Surrogate-model predictions

[estimated HSE] HfO2 (Pca21), Ca on Hf's site next to N on O's site: binding energy (positive if they attract) (Ca_Hf(-2) + N_O(-1) → Ca_Hf–N_O(-3)) = -0.67 eV
[ML-predicted HSE] 4H-silicon carbide (P63mc, No. 186), copper–sulfur defect pair (Cu_i–S_C): binding energy (positive if they attract) (S_C(+1) + Cu_i(0) → S_C–Cu_i(+1)) = 1.46 eV
[ML-predicted HSE] gallium nitride, tellurium–oxygen defect pair (Te_N–O_N): binding energy (positive if they attract) (O_N(+1) + Te_N(+1) + 2 e⁻ → O_N–Te_N(0)) = -0.11 eV
[ML-HSE] α-alumina (R-3c, No. 167), niobium–lanthanum defect pair (Nb_Al–La_Al): binding energy (positive if they attract) (La_Al(0) + Nb_Al(+2) → La_Al–Nb_Al(+2)) = 0.41 eV